# Values estimated by a neural network (not calculations)

ML-r2SCAN+rVV10 with HSE06 band edges gives Ca2PI(0001) contacted by SrHg(110) (remark: this method failed a lab check) an electron barrier of 0.45 eV.
ML-r2SCAN meta-GGA predicts that the amorphous SiO2/HfO2 interface modified by an oxide layer of 50 at.% Gd and 50 at.% Li on a cation basis (remark: a learned potential made the glass; this method failed a lab check; the HfO2 is largely crystalline) has a threshold shift of -0.703 V.
ML-r2SCAN+rVV10 predicts that BL HfTiSe4 (remark: this method failed a lab check) has a work of separation of 0.306 J/m².
ML-r2SCAN meta-GGA gives MgGa2 (space group No. 191) a mean linear thermal expansion at 300 K of 23.3 ppm/K.
ML-r2SCAN meta-GGA gives a neutral missing Ac atom (VAc) in Ac12TiO20 (space group No. 197) (actinium-rich environment) a defect formation energy of 11.50 eV.
ML-r2SCAN+rVV10 gives P-1 Ca2V2O7(100) on I41/amd Mo2N(001) (remark: this method failed a lab check) a work of separation of 1.59 J/m².
ML-r2SCAN+rVV10 predicts that Bi(01-12) covered by Sn(110) (remark: this method failed a lab check) has a work of separation of 0.75 J/m².
ML-HSE06 hybrid DFT predicts that Zn2ScTi2TaO10 (010) (space group No. 57) (from the bulk band edges) has an ionization potential of 7.95 eV.
ML-HSE06 hybrid DFT predicts that RbYbS2 (10-14) (space group No. 166) (from the bulk band edges) has an ionization potential of 5.23 eV.
ML-r2SCAN+rVV10 predicts that HoMg(100) covered by YMg(100) (remark: this method failed a lab check) has a work of separation of 2.01 J/m².
ML-r2SCAN+rVV10 gives Ti3P (101) (space group No. 86) a work function of 3.71 eV.
ML-HSE06 hybrid DFT predicts that MgCd2H6 (space group I4122) has an estimated band gap of 3.08 eV.